Machine-learning estimates, not calculations

We ran ML-predicted HSE06 on the nearest-neighbour configuration of substitutional Ta on the Hf site and W at a site normally held by Hf in m-HfO2 and found that its binding energy at E_F = the host's own trapped hole's level is -0.27 eV.